Surrogate-model predictions

According to ML-estimated HSE06, one La atom in place of a host Hf atom paired with the Fe_Hf substitutional defect at nearest-neighbour distance in HfZrO4 (space group Pc) (an ordered alloy) (remark: shallow levels aren't counted) has a transition level above valence band (-4/-5) of 5.52 eV.
At the estimated HSE06 level, an extra, interstitial Cu atom beside P replacing an O atom in B4 ZnO (remark: shallow levels aren't counted) shows a transition level above valence band (+3/+2) of 0.36 eV.
According to surrogate HSE06, a single Li atom replacing B adjacent to Mg substituting for B in zinc-blende BAs (remark: shallow levels aren't counted) has a 0/-1 ionization level above the VBM of 0.28 eV.
At the estimated HSE06 level, the nearest-neighbour configuration of one Ca atom in place of a host Si atom and Ti substituting for Si in β-Si3N4 (remark: shallow levels aren't counted) shows a ε(0/-1) above the valence band maximum of 1.45 eV.
At the ML-HSE06 level, B on Si's site next to Cu on Si's site in 4H-SiC (remark: shallow levels aren't counted) shows a ε(-2/-3) referenced to the valence band edge of 1.84 eV.
According to ML-estimated HSE06, the Cu_Ga-P_O pair in monoclinic Ga2O3 (remark: shallow levels aren't counted) has a location of ε(+1/-1) above the valence band edge of 2.88 eV.
At the surrogate HSE06 level, the F_O-Mn_i complex in monoclinic ZrO2 (space group P21/c) (remark: shallow levels aren't counted) shows a (0/-1) level measured from the valence band maximum of 5.2 eV.
At the ML-estimated HSE06 level, the Mg_Hf-Cu_i complex in polar orthorhombic HfO2 (remark: shallow levels aren't counted) shows a transition level for +2/+1 relative to the VBM of 0.47 eV.
At the ML-HSE06 level, N on the As sublattice as a nearest neighbour of interstitial Cl in zinc-blende GaAs (remark: shallow levels aren't counted) shows a +1/0 thermodynamic level (from VBM) of 0.79 eV.
According to ML-predicted HSE06, Si on In's site next to interstitial Co in bixbyite In2O3 (remark: shallow levels aren't counted) has a transition level above valence band (+3/+2) of 1.76 eV.
According to ML-predicted HSE06, a Cl interstitial beside S replacing a N atom in α-GaN (remark: shallow levels aren't counted) has a transition level above valence band (+1/0) of 1.96 eV.
At the surrogate HSE06 level, the Se_O-W_Hf complex in hafnon, HfSiO4 (remark: shallow levels aren't counted) shows a ε(+4/+3) above the valence band maximum of 0.57 eV.
At the surrogate HSE06 level, one Al atom in place of a host O atom directly beside the B_Al substitutional defect in α-Al2O3 (remark: shallow levels aren't counted) shows a +5/+3 charge-state transition energy above the VBM of 2.18 eV.
At the ML-estimated HSE06 level, the nearest-neighbour pair of the N monovacancy and W on the B sublattice in h-BN (space group P63/mmc) (remark: shallow levels aren't counted) shows a transition level above valence band (+3/+2) of 0.14 eV.
According to ML-predicted HSE06, a complex of the Zn_Si substitutional defect and substitutional B on the Si site at nearest-neighbour separation in Si2N2O (space group Cmc21) (remark: shallow levels aren't counted) has a (0/-1) level measured from the valence band maximum of 1.11 eV.
At the ML-HSE06 level, Ca on Si's site next to Zr on Si's site in α-quartz SiO2 (remark: shallow levels aren't counted) shows a transition level above valence band (+1/0) of 0.65 eV.
According to ML-estimated HSE06, the Se-on-Si substitution directly beside a single Pd atom replacing Si in silicon (remark: shallow levels aren't counted) has a +1/0 thermodynamic level (from VBM) of 0.71 eV.
According to ML-predicted HSE06, a complex of B substituting for Ge and a F_i interstitial in diamond-cubic Ge (space group Fd-3m) (remark: shallow levels aren't counted) has a thermodynamic charge transition level (0/-2) from the valence band of 0.58 eV.
At the ML-estimated HSE06 level, the Cr_C substitutional defect immediately neighbouring the Cl_i defect in diamond (remark: shallow levels aren't counted) shows a +1/0 level, VBM-referenced of 2.88 eV.
At the estimated HSE06 level, substitutional strontium on the tin sublattice beside substitutional lanthanum on the tin sublattice in rutile SnO2 (space group P42/mnm) (remark: shallow levels aren't counted) shows a transition level above valence band (0/-1) of 1.1 eV.
At the ML-estimated HSE06 level, the 1NN complex of a vacancy left by a missing O atom with Ti substituting for Ge in argutite (GeO2) (remark: shallow levels aren't counted) shows a transition level above valence band (+2/0) of 2.64 eV.
According to estimated HSE06, the Be_i-Ni_i complex in B1 MgO (remark: shallow levels aren't counted) has a +2/0 thermodynamic level (from VBM) of 5.29 eV.
According to ML-estimated HSE06, the Cu_W substitutional defect directly beside substitutional Ca on the W site in 2H-WSe2 (space group P63/mmc) (remark: shallow levels aren't counted) has a thermodynamic charge transition level (-1/-2) from the valence band of 0.83 eV.
According to ML-HSE06, Re at a site normally held by Al in the first coordination shell of the Na_i defect in wurtzite AlN (remark: shallow levels aren't counted) has a location of ε(0/-1) above the valence band edge of 5.21 eV.
According to estimated HSE06, a nearest-neighbor pair of a S_O substitution and Li in place of one Zn atom in InGaZnO4 (space group P2/m) (an ordered alloy) (remark: shallow levels aren't counted) has a thermodynamic charge transition level (+4/+3) from the valence band of 0.35 eV.
At the ML-predicted HSE06 level, the Ti_La-Cl_i complex in hexagonal La2O3 (remark: shallow levels aren't counted) shows a transition level above valence band (+2/+1) of 2.35 eV.
According to ML-predicted HSE06, substitutional Be on the Ca site next to the In_Ca substitutional defect in fluorite CaF2 (remark: shallow levels aren't counted) has a ε(-1/-2) referenced to the valence band edge of 9.13 eV.
At the estimated HSE06 level, a complex of Nb in place of one Al atom and interstitial Li in zinc-blende AlAs (remark: shallow levels aren't counted) shows a transition level above valence band (+2/+1) of 0.67 eV.